Surrogate-model predictions for materials that may not exist:

ML-r²SCAN gives Ni3IrAl3Ge2 (P-62m) an elastic modulus c11 of 261 GPa.
ML-r²SCAN gives Ca2Ir3AgP4 (P-4m2) an elastic modulus c11 of 199 GPa.